These calculated values have been blurred a little, so none is exact

compound; space group; case; method; remark; result
baddeleyite-type HfO2; -; Vac_{O}-F_{O}; approximate hybrid DFT (HSE06); -; E(0/-) - E_VBM 5.28 eV
bixbyite In2O3; Ia-3; C on O's site next to C on O's site; approximate hybrid DFT (HSE06); "C_O–C_O(+8) is lower with its parts further apart; C_O–C_O(+8) may not be converged; C_O–C_O(+6) may not be converged; a level of C_O–C_O may be missing"; E(8+/6+) - E_VBM 0.25 eV
In1 P1; -; Vac_{In}; approximate hybrid DFT (HSE06); v_In can rearrange into a lower defect; E(2-/3-) - E_VBM 1.51 eV
B1 N1; No. 216; O_{N}-C_{B}; approximate hybrid DFT (HSE06); -; E(2+/+) - E_VBM 2.24 eV
beta-Ga2O3; C2/m; Ca on Ga's site next to Mg on Ga's site; approximate hybrid DFT (HSE06); -; association energy for Ca_{Ga}^{0} + Mg_{Ga}^{0} ⇌ (Ca_{Ga}-Mg_{Ga})^{0} (energy cost of separating the pair) 0.25 eV
C; No. 227; H_{i}-Si_{C}; approximate hybrid DFT (HSE06); Si_C–H_i(0) is lower with its parts further apart; E_CBM - E(0/-) 2.34 eV
Al2 O3; No. 12; silicon interstitial migration, θ-phase, net charge 0; approximate DFT (r2SCAN); -; migration energy along [0 1 0] 0.03 eV
Ge1 O2; No. 136; cobalt interstitial migration, rutile, triply positive; approximate DFT (r2SCAN); "At the highest saddle the closed shell isn't the lowest electronic state; If the spin changes on the way, to 4 unpaired electrons, the barrier in r2SCAN in the smaller cell could be as low as 1.75 eV; If the spin changes on the way, to 2 unpaired electrons, the barrier in r2SCAN could be as low as 1.59 eV; If the spin changes on the way, to 2 unpaired electrons, the barrier in HSE06 could be as low as 1.46 eV"; migration energy along [1 -1 0] 2.94 eV